# Output of a DFT surrogate for known or invented materials

When a triclinic Ga₃₁YS₄₈(01-1) slab (P1) is calculated with ML-r2SCAN meta-GGA, the γ_surf is 0.5 J m-2.
When amorphous La₆₁Cu₃₃Al₆ is calculated with ML-r2SCAN meta-GGA (remark: a learned potential made the glass), the formation energy relative to the pure elements is -0.1 eV per atom.
When orthorhombic Rb₃IO₅ (Cmcm) is calculated with ML-r2SCAN meta-GGA, the predicted band-gap energy is 2.6 eV.
We ran ML-r2SCAN+rVV10 on rhombohedral Ca₆P₃N (R-3) and found that its E_form is -1.2 eV per atom.
We ran ML-r2SCAN and r2SCAN+rVV10 on tetragonal K₄OF₂ (I4/mmm) and found that its optical permittivity ε_opt is 2.3.
When the interface of In₀.₅₆₂₅Al₀.₄₃₇₅As₀.₄₃₇₅P₀.₅₆₂₅ with In₀.₂₅Ga₀.₇₅As₀.₂₅Sb₀.₇₅, pseudomorphic on InP(001) is calculated with ML-HSE06+SOC (remark: this method failed a lab check), the conduction-band edge of In₀.₂₅Ga₀.₇₅As₀.₂₅Sb₀.₇₅ above that of In₀.₅₆₂₅Al₀.₄₃₇₅As₀.₄₃₇₅P₀.₅₆₂₅ is -0.1 eV.
When orthorhombic Mg₃Cs₂Te₄ (Ibam) is calculated with ML-r2SCAN+rVV10 and HSE06, the optical permittivity ε_opt is 4.5.
When a neutral zinc vacancy defect in orthorhombic Zn₂Au₄Dy₃ (Pnma) (Zn-rich limit) is calculated with ML-r2SCAN+rVV10, the defect formation enthalpy ΔH_f is 1.1 eV.
When an orthorhombic Bi₂Gd₄O(001) slab (Pmmn) is calculated with ML-RPBE, the ΔE_H (RPBE) is -0.7 eV.
We ran ML-r2SCAN meta-GGA on TiBi (P4/nmm) and found that its r2SCAN plasma frequency is 4.2 eV.
When orthorhombic Na₃VO₄ (sodium orthovanadate) (P2₁2₁2) is calculated with ML-r2SCAN meta-GGA, the shear elastic modulus is 22 GPa.
We ran ML-r2SCAN meta-GGA on a-SiO₂/(Pa,Lu)O_x/a-HfO₂ (Pa:Lu = 75:25 in the interlayer) (remark: a learned potential made the glass; this method failed a lab check; the HfO2 is largely crystalline) and found that its change in threshold voltage is -0.11 V.
When Ag16Cu8AsP7S32 (I-4) is calculated with ML-r2SCAN meta-GGA, the predicted band-gap energy is 1.2 eV.
When orthorhombic RhPtAgO₄ (Pnma) is calculated with ML-DD-RSH-CAM with spin-orbit coupling, the predicted band-gap energy is 2.3 eV.
We ran ML-r2SCAN+U on Mg2NiF6 (P42/mnm) (remark: without LO-TO splitting) and found that its ω_max(Γ) is 565 cm^-1.
We ran ML-HSE06 hybrid DFT on orthorhombic AlAsSe₂S₂ (P222) and found that its predicted band-gap energy is 2.2 eV.
When Ni3B on ZnO(10-10) is calculated with ML-r2SCAN meta-GGA, the interface energy is 1.7 J m-2.
We ran ML-r2SCAN meta-GGA on the Y₅Ge₃/AlAs(001) interface and found that its interface energy is -0.4 J m-2.
When orthorhombic Bi₃Cu₂Ga₃Zr₁₉P₂ (Pnma) is calculated with ML-r2SCAN meta-GGA, the shear elastic modulus is 60 GPa.
When tetragonal Cu₄TiMg₂Sc (P4/mmm) is calculated with ML-r2SCAN meta-GGA, the E_form is -0.1 eV per atom.
We ran ML-r2SCAN with HSE06 band edges on the Ta₂Si/InAlAs₂(110) interface (remark: this method failed a lab check) and found that its Schottky barrier to the conduction band is 0.4 eV.
We ran ML-r2SCAN meta-GGA on the IrSn₂/BP(001) interface and found that its interface energy is 1.2 J m-2.
When a neutral germanium vacancy defect in tetragonal LaCa₂GeN (P4/mmm) (Ge-rich limit) is calculated with ML-r2SCAN meta-GGA, the defect formation enthalpy ΔH_f is 3.2 eV.
We ran ML-r2SCAN+rVV10 with HSE06 band edges on Pd(001) on HfSiO4(101) (zircon structure) and found that its Schottky barrier to the conduction band is 4.3 eV.